## Y4PdB14 (P4/mnc)
ML-DFT-r2SCAN results
reflectance at 633 nm: 44.7 %

## Sr<sub>2</sub>CaTa<sub>6</sub>O<sub>18</sub> (#31)
ML-r2SCAN shifted to the HSE06 gap results
real part of the complex refractive index at 589 nm: 2.17

## Na<sub>2</sub>PdRh<sub>2</sub>S<sub>6</sub> (#2)
ML-r2SCAN+SOC results
SOC-induced valence-band spin splitting: 0.00 meV

## Zn<sub>2</sub>AlSbCl<sub>4</sub> (#60)
ML-r2SCAN+rVV10 results
estimated spin-orbit-corrected direct band-gap energy: 2.46 eV

## SrFe<sub>2</sub>Ga (#166)
ML-DFT-r2SCAN results
elastic anisotropy index Aᵁ: 2.59

## SiGe (34.375% Ge)/germanium heterojunction, strained to Sn<sub>0.75</sub>Ge<sub>0.25</sub> (001)
ML-HSE06+SOC results
estimated energy gap of Ge: 0.111 eV

## La2Y3Tl3Ag2S10 (P-1)
ML-r2SCAN and r2SCAN+rVV10 results
refractive index anisotropy (Δn): 0.080

## Sr<sub>2</sub>Rh<sub>4</sub>SbAs<sub>3</sub> (#115)
ML-DFT-r2SCAN results
quasi-static Q<sub>LSPR</sub> (−ε<sub>1</sub>/ε<sub>2</sub>) at 633 nm: 0.40

## Sr2NpVO6 (P21/c)
ML-r2SCAN+U shifted to the HSE06 gap results
estimated offset of the absorption onset above the band gap: 0.165 eV

## Pd8InGa2 (C2/m)
ML-DFT-r2SCAN results
quasi-static Q<sub>LSPR</sub> (−ε<sub>1</sub>/ε<sub>2</sub>) at 633 nm: 0.43

## Cr<sub>2</sub>PdSi (#225)
ML-DFT-r2SCAN results
mean phonon frequency: 199 cm⁻¹

## YSc3S6 (P21/m), at 300 K
ML-DFT-r2SCAN results
C<sub>V</sub>: 1.85 MJ/(m³ K)

## Ta2V3Ge (Cmcm)
ML-DFT-r2SCAN results
site magnetic moment (max.): 0.375 Bohr magnetons

## CaPdAl (Pbcm)
ML-DFT-r2SCAN results
reflection dip wavelength λ<sub>dip</sub>: 521 nm

## HfAl<sub>2</sub>Si (#139)
ML-DFT-r2SCAN results
DOS at E<sub>F</sub>: 0.375 per eV per atom

## HoPd2Si2 (I4/mmm, tetragonal)
ML-DFT-r2SCAN results
v<sub>l</sub>: 5.12 km/s

## Cu2MnSnTe2S2 (C2), at 300 K
ML-DFT-r2SCAN results
median relaxation time of heat-carrying phonons: 51 ps

## SnPdCu5P2 (P4/mmm)
ML-DFT-r2SCAN results
incompressibility K: 122 GPa

## Tl4CoFe3O12 (P1)
ML-r2SCAN+U results
energy of formation including the spin-orbit interaction: -1.15 eV/atom

## Gd<sub>3</sub>Fe<sub>2</sub> (#12)
ML-DFT-r2SCAN results
absorption cross section per unit volume of a small sphere in water from 700 to 1350 nm: 5.67 μm²/μm³

## C<sub>15</sub>H<sub>14</sub>N<sub>2</sub>ICr<sub>2</sub> (#15)
ML-r2SCAN+rVV10 shifted to the HSE06 gap results
Abbe number V<sub>d</sub>: 13.3

## LiLu<sub>2</sub>AgTe<sub>4</sub> (#166)
ML-DFT-r2SCAN results
energy of cohesion: 3.98 eV/atom

## Sr<sub>10</sub>(AsSe<sub>4</sub>)<sub>6</sub>S (#147)
ML-DFT-r2SCAN results
energy separation to the next conduction band: 0.15 eV

## RuAu3P3 (R3)
ML-r2SCAN+rVV10 results
ε″(633 nm): 19.1